## Ba2Pd4Zn3In (P-4m2)
ML-DFT-r2SCAN results
width of hyperbolic range: 0.000 eV

## La6In5Bi6Sb2P (R3m)
ML-r2SCAN+rVV10 results
width of hyperbolic range: 0.000 eV

## Sc2ZnAl3 (P6_3/mmc)
ML-DFT-r2SCAN results
width of hyperbolic range: 0.000 eV

## PtCr2Se6 (P-31m)
ML-r2SCAN+rVV10 results
width of hyperbolic range: 0.000 eV

## Y2SrGa6 (P6/mmm)
ML-DFT-r2SCAN results
width of hyperbolic range: 0.000 eV

## TiMo2Cr2 (Cmcm)
ML-DFT-r2SCAN results
width of hyperbolic range: 0.000 eV

## Au6IrZn5 (Immm)
ML-DFT-r2SCAN results
width of hyperbolic range: 0.000 eV

## CaSm2Co3Pd3 (P2/m)
ML-DFT-r2SCAN results
width of hyperbolic range: 0.000 eV

## La3AsPtW3 (I-42m)
ML-DFT-r2SCAN results
width of hyperbolic range: 0.000 eV

## La2PtNi6Ge4 (P-4m2)
ML-DFT-r2SCAN results
width of hyperbolic range: 0.000 eV

## CaLa6YCo (P3m1)
ML-DFT-r2SCAN results
width of hyperbolic range: 0.000 eV

## S6Al5 (Ibam)
ML-DFT-r2SCAN results
width of hyperbolic range: 0.110 eV